Rough figures, taken from calculations and perturbed at random

## monoclinic HfO2, defect pair of Hf-site Sc and Hf-site Ba
approximate hybrid DFT (HSE06) results
remark: the host may rearrange around Ba_Hf–Sc_Hf(-1); the host may rearrange around Ba_Hf(0)
binding energy (positive if they attract) (Ba_Hf(0) + Sc_Hf(-1) → Ba_Hf–Sc_Hf(-1)): 0.73 eV